Within ML-DFT (r2SCAN), Al6Fe6Co3Si3Ge2 [Pmmm] is found to have a ΔH_f of -0.26 eV/atom.
Within ML-DFT (r2SCAN), CoIrIn6 [Cmmm, no. 65] (remark: without LO-TO splitting) is found to have a highest Γ-point phonon frequency of 226 cm^-1.
Within ML-DFT (r2SCAN), Gd2IrO5 [P-1, no. 2] is found to have a static relative permittivity of 20.7.
W2C3 [Cmcm, no. 63] was studied in ML-DFT (r2SCAN), where its shear modulus μ equals 213 GPa.
H2TeCl6 [C2/c] was studied in ML-r2SCAN+rVV10, where its effective mass of holes equals 3.5 m_e.
MnSb2Se4 (2L) was studied in ML-r2SCAN+rVV10 (remark: this method failed a lab check), where its W_sep equals 0.307 J/m^2.
Rh (001)/CaZrO3 (001) was studied in ML-r2SCAN+rVV10 with HSE06 band edges, where its Schottky barrier height for electrons equals 2.27 eV.
W2AlS6 [P-6m2] was studied in ML-r2SCAN and r2SCAN+rVV10, where its static relative permittivity equals 10.1.